A fitted model's guesses for real and hypothetical materials (not calculations)

When the BiRu–amorphous HfO2 interface is calculated with ML-r²SCAN (remark: a learned potential made the glass), the unrelaxed work of separation is 0.10 J/m².
We ran ML-r²SCAN on the Sn3Ni–amorphous ZrO2 interface (remark: a learned potential made the glass) and found that its unrelaxed work of separation is 0.37 J/m².
We ran ML-r²SCAN on the largely disordered Co–amorphous HfSiO4 interface, with 4.5 interfacial O atoms per nm² (remark: a learned potential made the glass) and found that its unrelaxed work of separation is 1.41 J/m².
We ran ML-r²SCAN on crystalline PtW on amorphous HfO2 (remark: a learned potential made the glass) and found that its unrelaxed work of separation is 2.89 J/m².
When the La3Cd–amorphous HfO2 interface is calculated with ML-r²SCAN (remark: a learned potential made the glass), the unrelaxed work of separation is 2.98 J/m².
When the Ba3Rh–amorphous Al2O3 interface is calculated with ML-r²SCAN (remark: a learned potential made the glass), the unrelaxed work of separation is 2.09 J/m².
We ran ML-r²SCAN on the crystalline TiZr–amorphous ZrO2 interface (remark: a learned potential made the glass) and found that its unrelaxed work of separation is 4.70 J/m².
When LuRu on amorphous HfO2 is calculated with ML-r²SCAN (remark: a learned potential made the glass), the unrelaxed work of separation is 3.56 J/m².
We ran ML-r²SCAN on the crystalline W3TiN4–amorphous Al2O3 interface (remark: a learned potential made the glass) and found that its unrelaxed work of separation is 1.25 J/m².
When the crystalline ZrCdC2–amorphous ZrO2 interface, with 7 interfacial O atoms per nm² is calculated with ML-r²SCAN (remark: a learned potential made the glass), the unrelaxed work of separation is 2.92 J/m².
We ran ML-r²SCAN on the Fe3Zn–amorphous ZrO2 interface, with 7 interfacial O atoms per nm² (remark: a learned potential made the glass) and found that its unrelaxed work of separation is 2.67 J/m².
When crystalline LaWN2 on amorphous HfSiO4 is calculated with ML-r²SCAN (remark: a learned potential made the glass), the unrelaxed work of separation is 1.56 J/m².